Estimates from a network trained on simulations for real and hypothetical materials (not calculations):

Pd6IrAl5 [Cmmm] was studied in ML-DFT-r2SCAN, where its reflectance at 650 nm equals 62.6 %.
La₂AgZn₆ [C2/m] was studied in ML-DFT-r2SCAN, where its reflectance at 650 nm equals 63.0 %.
BaCaNi₁₀ [P6₃/mmc] was studied in ML-DFT-r2SCAN, where its reflectance at 650 nm equals 60.6 %.
Y₄ZnGa₃ [Im-3m] was studied in ML-DFT-r2SCAN, where its reflectance at 650 nm equals 59.7 %.
Within ML-DFT-r2SCAN, LaSi2IrRu [Cm] is found to have a reflectance at 650 nm of 44.3 %.
Within ML-DFT-r2SCAN, Mn₃V₆MoIr₂ [Immm] is found to have a reflectance at 650 nm of 61.1 %.
KSrNb2O6 [P4/mmm] was studied in ML-DFT-r2SCAN, where its reflectance at 650 nm equals 11.8 %.
Within ML-DFT-r2SCAN, Rh₈AlSb₂ [Immm] is found to have a reflectance at 650 nm of 66.7 %.